Estimates, from a fitted model

Columns: ML-estimated electron affinity [electron-volts]; ML-estimated coefficient of linear thermal expansion [10⁻⁶ K⁻¹]; ML-estimated high-frequency dielectric constant; ML-estimated Debye temperature Θ_D [K]; ML-estimated highest optical phonon frequency [cm⁻¹]
SnCBr3N2O5 | 4.2 27.6 3.13 150 2143
Zn1.08Hg0.92O2 | 4.0 9.7 4.83 210 690
ZnTeH5N2Cl3 | 3.2 27.1 3.33 210 2488
Ge0.9966Te0.95S0.05 | 4.3 14.8 37.0 210 173
La4S3InN3 | 2.8 11.5 6.8 290 522
GeRh6Se11 | 4.8 10.7 16.7 260 282
Te4In2Cd4Se3 | 4.5 7.4 7.2 160 205
Cs4Tb6Se11 | 2.1 15.1 5.2 200 191
K2AgBr3 | 2.1 35.4 2.95 160 132
Cd1.4C0.6N2 | 3.2 10.1 4.65 280 1923
Eu0.85Sr0.15Te | 3.0 14.3 6.6 180 133
TiFe3Br4Cl9 | 5.3 23.8 4.03 160 422
Al0.1Ga0.9P | 3.9 5.1 8.9 440 421
CH5N2FeCl3 | 3.6 23.2 2.99 280 2798
CdSb3H4C3BrO | 3.7 20.5 4.85 160 2565
SnH5SBr3N2 | 3.8 29.4 3.54 180 2640
RbPd | 1.8 33.0 6.0 130 218
PtCu6Ge3S10 | 4.6 9.3 9.5 310 398
ordered BaSe0.625S0.375 | 2.0 13.8 4.63 220 178
K2Ga2As2S9 | 3.3 22.0 4.67 230 448
Zn0.7Sn1.3P2 | 4.4 7.2 11.6 330 350
CsAg | 1.7 39.3 5.8 95 105
AlSb2Se2BrCl4 | 4.2 22.7 5.1 160 418
CH6NSiCl3 | 1.9 31.1 2.50 220 2956